Estimates for ideal, clean interfaces

[ML-estimated r²SCAN+rVV10] Al (100) [Fm-3m] on NaBiO3 (0001) [R-3] (remark: this method failed a lab check: work of separation): W_sep = 6 J m⁻²
[ML-estimated r²SCAN+rVV10] Au (100) [Fm-3m] on Co2Si (101) [Pnma]: W_sep = 3.1 J m⁻²